Estimated by a model fitted to DFT

| crystal | symmetry | case | theory | remark | E_CBM - E(0/-2) [eV] |
|---|---|---|---|---|---|
| monoclinic HfO2 | P21/c | Nb on Hf's site next to interstitial Cu | estimated HSE06 hybrid DFT | shallow levels aren't counted | 0.56 |